Estimates for ideal, clean interfaces

ML-estimated r2SCAN+rVV10 run on Ru7B3(0001) [P6_3mc]/PrMg(100) [Pm-3m] finished: work of separation (WoS) = 4.1 J/m²
ML-estimated r2SCAN+rVV10 run on I4/m Ga2Te5(101) on P-3m1 Sm2O2Se(01-11) finished: work of separation (WoS) = 0.4 J/m²